Surrogate-model predictions

Formula & Functional & Remark & Result \\
\hline
KYS2(10-14) (R-3m) on top of Cu3TaSe4(110) (P-43m) & ML-predicted r²SCAN+rVV10 & - & work of separation (WoS) 0.7 J/m^2 \\
ScSb(100) (Fm-3m) on top of GeTe(100) (Fm-3m) & ML-predicted r²SCAN+rVV10 & this method failed a lab check: work of separation & work of separation (WoS) 1.2 J/m^2 \\
P4/nmm InBi(001) on P4/mcc TaTe4(100) & ML-predicted r²SCAN+rVV10 & - & work of separation (WoS) 0.4 J/m^2 \\
Y3TaO7(110) (C222_1) on top of Bi2Te2S(0001) (R-3m) & ML-predicted r²SCAN+rVV10 & - & work of separation (WoS) 0.4 J/m^2 \\
Al(100) (Fm-3m) on top of NdOCl(001) (P4/nmm) & ML-predicted r²SCAN+rVV10 & this method failed a lab check: work of separation & work of separation (WoS) 0.3 J/m^2 \\
InTe(111) (Fm-3m) on top of Sb2Te2Se(0001) (R-3m) & ML-predicted r²SCAN+rVV10 & this method failed a lab check: work of separation & work of separation (WoS) 0.4 J/m^2 \\
Pnnm Pd2B(110) on Fm-3m Rh(111) & ML-predicted r²SCAN+rVV10 & - & work of separation (WoS) 3.5 J/m^2 \\
Pnma Fe3C(110) on Im-3m Li(110) & ML-predicted r²SCAN+rVV10 & - & work of separation (WoS) 1.9 J/m^2 \\
HfMo2(111) (Fd-3m) on top of V5Si3(101) (I4/mcm) & ML-predicted r²SCAN+rVV10 & - & work of separation (WoS) 5.4 J/m^2 \\
R-3 YI3(0001) on R-3m RbNdO2(0001) & ML-predicted r²SCAN+rVV10 & - & work of separation (WoS) 0.2 J/m^2 \\
CuAu3(111) (Pm-3m) on top of CuS(0001) (P6_3/mmc) & ML-predicted r²SCAN+rVV10 & - & work of separation (WoS) 1.5 J/m^2 \\
W(110) (Im-3m) on top of PmPo(100) (Fm-3m) & ML-predicted r²SCAN+rVV10 & - & work of separation (WoS) 2.3 J/m^2 \\
Bi2Ru2O7(111) (Fd-3m) on top of Ge4As2Te7(0001) (R-3m) & ML-predicted r²SCAN+rVV10 & this method failed a lab check: work of separation & work of separation (WoS) 0.6 J/m^2 \\
Ta2B(001) (I4/mcm) on top of Hf3Ge2(100) (P4/mbm) & ML-predicted r²SCAN+rVV10 & - & work of separation (WoS) 3.8 J/m^2 \\
Fm-3m Co(110) on Fm-3m Na2Te(111) & ML-predicted r²SCAN+rVV10 & this method failed a lab check: work of separation & work of separation (WoS) 0.9 J/m^2 \\
YbHg(100) (Pm-3m) on top of MgIn2S4(100) (Fd-3m) & ML-predicted r²SCAN+rVV10 & this method failed a lab check: work of separation & work of separation (WoS) 2.6 J/m^2 \\
PtSn(10-11) (P6_3/mmc) on top of Cu2CdSiSe4(010) (Pmn2_1) & ML-predicted r²SCAN+rVV10 & this method failed a lab check: work of separation & work of separation (WoS) 1.2 J/m^2 \\
V3B2(100) (P4/mbm) on top of ZnAs(001) (Pbca) & ML-predicted r²SCAN+rVV10 & this method failed a lab check: work of separation & work of separation (WoS) 2.8 J/m^2 \\
Ir2P(100) (Fm-3m) on top of Zn3P2(001) (P4_2/nmc) & ML-predicted r²SCAN+rVV10 & this method failed a lab check: work of separation & work of separation (WoS) 3.8 J/m^2 \\
Mg(0001) deposited on rock salt-type TiN(110) & ML-predicted r²SCAN+rVV10 & this method has passed no lab check, and failed one on pairs that react & interfacial cleavage energy 2.1 J/m^2 \\
Fm-3m TaN(100) on Pm-3m NbRh3(100) & ML-predicted r²SCAN+rVV10 & - & work of separation (WoS) 3.9 J/m^2 \\
ErMg(100) (Pm-3m) on top of Tc(10-10) (P6_3/mmc) & ML-predicted r²SCAN+rVV10 & - & work of separation (WoS) 3.4 J/m^2 \\
Pt(100) (Fm-3m) on top of In4Te3(010) (Pnnm) & ML-predicted r²SCAN+rVV10 & this method failed a lab check: work of separation & work of separation (WoS) 2 J/m^2 \\
TmNiSb(100) (F-43m) on top of CdSe(100) (F-43m) & ML-predicted r²SCAN+rVV10 & - & work of separation (WoS) 1.8 J/m^2 \\